Machine-learning estimates for real and hypothetical materials (not calculations):

tantalum palladium sulfide (Ta2Pd3S8) [Pbam], antisite palladium on the sulfur sublattice, at the chemical potential limit most favorable to the defect | ML-r2SCAN with HSE06 band edges (remark: further charges may be stable) | defect formation energy E^f for a mid-gap Fermi level 1.3 eV